Estimates from a network trained on simulations for possibly hypothetical materials (not simulated directly)

With ML-DFT (r2SCAN), we obtain for Ta2Si2P5 (R3m) a formation energy of -0.48 eV atom⁻¹.
Calculations on the β′-TaRu (101)/hexagonal BN (0001) interface with ML-r2SCAN+rVV10 (remark: this method failed a lab check) yield a separation work of 0.60 J m-2.
Calculations on Ba_i migration in VCrBa2S6 (#12) (ion charge: 2, path: the easiest) with ML-HSE06 on a learned potential's paths yield a migration barrier of 0.90 eV.
With ML-DFT (r2SCAN), we obtain for the (110) facet of NbMn2Ti4Ge4B6 (#65) an E_vac − EF of 4.47 eV.